1. Mg contact on GaN(0001): ML-r2SCAN with HSE06 band edges (remark: this method failed a lab check) electron barrier 0.75 eV
2. ScPd₃ contact on Ga₂AsP(001): ML-r2SCAN with HSE06 band edges (remark: this method failed a lab check) electron barrier 0.95 eV
3. Hf₂Au contact on AlGaN₂(0001): ML-r2SCAN with HSE06 band edges (remark: this method failed a lab check) electron barrier 1.42 eV
4. Pd2B on AlGaAs2(110): ML-r2SCAN with HSE06 band edges (remark: this method failed a lab check) electron barrier 0.94 eV